These calculated values have been blurred a little, so none is exact.

Evaluating the segregation energy with respect to a bulk site for substitutional B on the Ge site coordinated by 5 Ti and 2 Ge (site 3) in an amorphous Ti$_{0.50}$(Si,Ge)0.50 contact layer on Si$_{0.5}$Ge$_{0.5}$ (sample 3) with approximate r²SCAN (VASP, relaxed) gives 0.29 eV.
Note that the approximate r²SCAN with HSE06 band edges p-type Schottky barrier height for a cobalt/hafnium oxide stack (remark: a learned potential made the glass; doubtful) is about 3.35 eV.
For a system consisting of I4/mmm OsAl2(001) on F-43m ZnS(110), the approximate r²SCAN+rVV10 with HSE06 band edges valence-band edge of OsAl$_2$ above that of ZnS is 1.51 eV.
Approximate r²SCAN+rVV10 with HSE06 band edges puts the n-type Schottky barrier height for the 1L-MoSi$_2$N$_4$/cobalt disilicide (111) interface (remark: this method failed a lab check: a barrier's change between two contacts, against spectra) at about 1.8 eV.
Q: What is the approximate HSE06 hybrid DFT association energy for neutral defects (positive means attraction) for the Fe$_\text{Ga}$–Ca$_\text{Ga}$ complex in monoclinic gallium oxide? A: 1.0 eV.
The entry for Be_Ge or Be_Si at the interface between Si and the Si$_{0.75}$Ge$_{0.25}$(001) substrate (areal density 1.66 × 10¹⁴ cm⁻²) (remark: the alloy is an ordered stand-in) records the approximate r2SCAN meta-GGA interface segregation energy E$_{seg}$ with respect to bulk Si as about -0.3 eV.
The approximate HSE06 hybrid DFT data give the association energy for neutral defects (positive means attraction) for K on Sn's site next to a vacancy of O in α-SnO (P4/nmm) as about 0.83 eV.
Note on the H$_\text{i}$ defect in alpha-quartz silica: metastable acceptor ionization energy (0/-) with approximate PBE0 is about 4.82 eV.
The approximate HSE06 + SOC number for the conduction-band edge of Si above that of Si$_{0.875}$Ge$_{0.125}$ of the junction between Ge$_{0.125}$Si$_{0.875}$ and silicon, (001) orientation, at the in-plane lattice constant of Si is about -0.1 eV.
With approximate HSE06 hybrid DFT, the energy difference, interfacial interstitial minus principal interface site for an interstitial Br atom at the Si$_{0.5}$Ge$_{0.5}$-on-Si(110) interface (areal density 1.19 × 10¹⁴ cm⁻²) (remark: another sort of site lies lower; the alloy is an ordered stand-in) is about 0.0 eV.
Density functional theory with approximate r2SCAN meta-GGA puts the segregation energy at the most favorable site for Cu-doped Ag at 700 K at -0.41 eV.
For Ga substituting for Ge in an amorphous Ti$_{0.62}$(Si,Ge)0.38 contact film on Si$_{0.5}$Ge$_{0.5}$ (sample 4, site 6, 7 Ti and 2 Si neighbors), the n-SBH change at the approximate HSE06 (VASP, unrelaxed) level of theory is 0.1 eV.
The table lists the approximate HSE06 hybrid DFT association energy for neutral defects (positive means attraction) for As on Si's site next to interstitial O in 4H-SiC (P63mc) as about 0.22 eV.
As for the junction between Ga$_{0.875}$In$_{0.125}$P and Ga$_{0.25}$Al$_{0.75}$As, (001) orientation, at the in-plane lattice constant of AlAs, the conduction-band edge of Al$_{0.75}$Ga$_{0.25}$As above that of In$_{0.125}$Ga$_{0.875}$P with approximate HSE06 + SOC comes out at -0.04 eV.
Evaluating the E$_m$ along [0 1 0] for diffusion of interstitial Ga in orthorhombic yttrium fluoride (1+ charge state) with approximate r2SCAN meta-GGA gives 0.37 eV.
Approximate PBE0 predicts the association energy for N$_\text{O}^{2+}$ + Zr$_\text{Sc}^{+}$ → (N$_\text{O}$-Zr$_\text{Sc}$)$^{3+}$ (positive means attraction) for the Zr$_\text{Sc}$–N$_\text{O}$ complex in bixbyite scandium oxide to be about -1.1 eV.
In approximate r²SCAN+rVV10, the unrelaxed W$_{sep}$ associated with the 1L-WSSe (Se side down)/palladium(110) interface is 1.3 J m⁻².
